ML estimates for real and hypothetical materials (not simulated directly).

At the ML-r2SCAN+U and HSE06 level, Rh₂Sn₂NiMn₅O₁₄ (space group P4₃2₁2) shows a static εr of 11.2.

At the ML-r2SCANh level, Tb₃SO₂F₃ (space group P1) shows a static εr of 13.7.

According to ML-r2SCAN, MoBa₃O₆ (space group R3̄) has a static εr of 19.9.

At the ML-r2SCAN+rVV10 and HSE06 level, Be₂GeSiAs₄ (space group C2) shows a static εr of 11.2.

According to ML-r2SCAN+U and PBEsol+U, Mn₂HoO₅ (space group Pbam) has a static εr of 15.6.

According to ML-r2SCAN, CaEu(OH)2I2 (space group Cmmm) has a static εr of 9.5.

At the ML-r2SCAN and r2SCAN+rVV10 level, Sc2GeTe4 (space group C2/m) shows a static εr of 55.0.

At the ML-HSEsol level, SnAu₂CdS₄ (space group P4̄2c) shows a static εr of 8.1.

At the ML-r2SCAN+rVV10 and HSE06 level, FeGd₆Cl₁₀ (space group P1̄) shows a static εr of 9.5.

According to ML-r2SCANh, ScLaCaSrO₆ (space group Pc) has a static εr of 22.1.

According to ML-r2SCAN, CdLa7H2O6·3H2O (space group P1) has a static εr of 19.7.

At the ML-r2SCAN level, Mg2Nb2O7 (space group P-1) shows a static εr of 14.0.